Machine-learning estimates for materials that may not exist

formula; symmetry; system; theory; thermal diffusivity of the lattice [mm²/s]
TlCuPO4; C2/c, No. 15; at 300 K; ML-r2SCAN; 0.5
CsCuUS3; Cmcm, No. 63; at 300 K; ML-r2SCAN+rVV10; 1.8
Ca2MoIr3O8; P21, No. 4; at 300 K; ML-r2SCAN; 2.5
barium aluminum tantalate; Fm-3m, No. 225; at 300 K; ML-r2SCAN; 3.7
Hf3TiV2O13; Pnma, No. 62; at 300 K; ML-r2SCAN+U; 1.1
PdPS3; C2/m; at 300 K; ML-r2SCAN+rVV10; 5
Sr2BiInS5; Pnma, No. 62; at 300 K; ML-r2SCAN+rVV10; 0.8
CuMnO3; R-3, No. 148; at 300 K; ML-r2SCAN+U; 4
niobium trisulfide; P21/m, No. 11; at 300 K; ML-r2SCAN+rVV10; 4
Bi2OSF2; R-3m, No. 166; at 300 K; ML-r2SCAN; 0.7
Rb3LuP2; Ibam, No. 72; at 300 K; ML-r2SCAN+rVV10; 0.8
CdIn4As4Se; P1; at 300 K; ML-r2SCAN; 6